ML estimates for materials that may not exist:

ML-HSE06 run on LiNbF6 (lithium hexafluoroniobate) [No. 163], (0001) surface plane, from the bulk band edges finished: valence band maximum below the vacuum level = 12.02 eV
ML-HSE06 run on ordered Cd0.5Zn0.5O [No. 122], (112) surface plane, from the bulk band edges finished: valence band maximum below the vacuum level = 6.55 eV
ML-r²SCAN run on OsC4O4Cl2 (osmium tetracarbonyl dichloride) [No. 15], (001) surface plane, from the bulk band edges finished: valence band maximum below the vacuum level = 7.12 eV
ML-r2SCAN+rVV10 run on As2Se2S [C2/m], (11-4) surface, from the bulk band edges finished: valence band maximum below the vacuum level = 5.28 eV
ML-r2SCAN+U run on SrSc2O4 (strontium scandate) [No. 59], (201) surface plane, from the bulk band edges finished: valence band maximum below the vacuum level = 5.43 eV
ML-HSE06 run on BaEuSiS4 [P21/m], (20-1) surface, from the bulk band edges finished: valence band maximum below the vacuum level = 3.74 eV
ML-HSE06 run on AgCrF7 [No. 62], (010) surface plane, from the bulk band edges finished: valence band maximum below the vacuum level = 9.75 eV
ML-r²SCAN run on SiO2 (silicon dioxide) [No. 205], (100) surface plane, from the bulk band edges finished: valence band maximum below the vacuum level = 8.34 eV
ML-r²SCAN run on RbK3Ta4O12 [Im-3m], (321) surface, from the bulk band edges finished: valence band maximum below the vacuum level = 6.11 eV
ML-HSE06 run on BiInS5Sr2 [No. 62], (010) surface plane, from the bulk band edges finished: valence band maximum below the vacuum level = 4.81 eV
ML-HSE06 run on F3OPd [No. 19], (001) surface plane, from the bulk band edges finished: valence band maximum below the vacuum level = 9.59 eV
ML-r²SCAN run on AgO8P2Sb [No. 147], (01-11) surface plane, from the bulk band edges finished: valence band maximum below the vacuum level = 7.90 eV
ML-r²SCAN run on Mg2O3Se [No. 14], (100) surface plane, from the bulk band edges finished: valence band maximum below the vacuum level = 5.75 eV
ML-HSE06 run on Ag2TeO3 [Cmc21], (010) surface, from the bulk band edges finished: valence band maximum below the vacuum level = 6.34 eV
ML-r²SCAN run on NaRhO2 [R-3m], (10-14) surface, from the bulk band edges finished: valence band maximum below the vacuum level = 3.84 eV
ML-r²SCAN run on CsCuO [No. 139], (114) surface plane, from the bulk band edges finished: valence band maximum below the vacuum level = 2.63 eV